Neural-network predictions for real and hypothetical materials.

When a-Si38.9Zr1.6O16N43.4 is calculated with ML-r2SCAN (remark: a learned potential made the glass), the static k value is 7.9. We ran ML-r2SCAN on amorphous germanium-tellurium-sulfur (56 at.% Ge, 36 at.% Te and 8 at.% S) (remark: a learned potential made the glass) and found that its static k value is 29.2. We ran ML-r2SCAN on amorphous boron-tellurium-selenium-sulfur (17 at.% B, 36 at.% Te, 7 at.% Se and 40 at.% S) (remark: a learned potential made the glass) and found that its static k value is 15.9. When a-Si28.4Zr8.4K3.2O30N30 is calculated with ML-r2SCAN (remark: a learned potential made the glass), the static k value is 9.8. When amorphous Hf68Sr19Si13 oxide is calculated with ML-r2SCAN (remark: a learned potential made the glass), the static k value is 15.0. When a-Lu24.8Y11Hf3.5O60.7 is calculated with ML-r2SCAN (remark: a learned potential made the glass), the static k value is 16.7. When amorphous Ta42Ga23Hf19Sn16 oxide is calculated with ML-r2SCAN (remark: a learned potential made the glass), the static k value is 15.7. We ran ML-r2SCAN on amorphous As50Nb29Ge17Al4 oxide (remark: a learned potential made the glass) and found that its static k value is 11.1.